{"compound": "amorphous Si55Al45 oxynitride with 36% N", "method": "ML-DFT (r2SCAN)", "remark": "a learned potential made the glass", "static dielectric constant": 7.5}
{"compound": "amorphous 29Ta2O5·42.6GeO2·28.4SiO2", "method": "ML-DFT (r2SCAN)", "remark": "a learned potential made the glass", "static dielectric constant": 9.5}
{"compound": "a-Hf0.44Al0.32Ba0.24O1.415N0.123", "method": "ML-DFT (r2SCAN)", "remark": "a learned potential made the glass", "static dielectric constant": 13.9}
{"compound": "amorphous Ti76Al19Ta5 oxide", "method": "ML-DFT (r2SCAN)", "remark": "a learned potential made the glass", "static dielectric constant": 25.0}
{"compound": "amorphous 58.8ZnO·13Ga2O3·16.9SnO2·11.3WO3", "method": "ML-DFT (r2SCAN)", "remark": "a learned potential made the glass", "static dielectric constant": 13.8}
{"compound": "amorphous 61.4SnO2·32.8MgO·5.8Ta2O5", "method": "ML-DFT (r2SCAN)", "remark": "a learned potential made the glass", "static dielectric constant": 14.3}
{"compound": "amorphous 72.4Ga2O3·12.1MgO·8.6SnO2·6.9SiO2", "method": "ML-DFT (r2SCAN)", "remark": "a learned potential made the glass", "static dielectric constant": 11.0}
{"compound": "amorphous 34.2In2O3·29.5HfO2·25.5GeO2·10.7MgO", "method": "ML-DFT (r2SCAN)", "remark": "a learned potential made the glass", "static dielectric constant": 15.0}
{"compound": "amorphous Fe56B24Al20 oxide", "method": "ML-DFT (r2SCAN)", "remark": "a learned potential made the glass", "static dielectric constant": 10.2}
{"compound": "amorphous P44Mo32Pb24 oxide", "method": "ML-DFT (r2SCAN)", "remark": "a learned potential made the glass", "static dielectric constant": 12.5}
{"compound": "a-Ta0.71In0.29O1.526N0.456", "method": "ML-DFT (r2SCAN)", "remark": "a learned potential made the glass", "static dielectric constant": 21.9}
{"compound": "a-Si87N8H5 (mass density 2.501 g cm⁻³)", "method": "ML-DFT (r2SCAN)", "remark": "a learned potential made the glass", "static dielectric constant": 17.5}
{"compound": "a-Sb12P4Se84", "method": "ML-DFT (r2SCAN)", "remark": "a learned potential made the glass", "static dielectric constant": 12.9}
{"compound": "a-Si0.62Mg0.38O1.478N0.094", "method": "ML-DFT (r2SCAN)", "remark": "a learned potential made the glass", "static dielectric constant": 6.48}
{"compound": "amorphous 64.7Al2O3·31.9HfO2·3.4Nb2O5", "method": "ML-DFT (r2SCAN)", "remark": "a learned potential made the glass", "static dielectric constant": 11.2}
{"compound": "amorphous Hf44Si33Y23 oxide", "method": "ML-DFT (r2SCAN)", "remark": "a learned potential made the glass", "static dielectric constant": 13.0}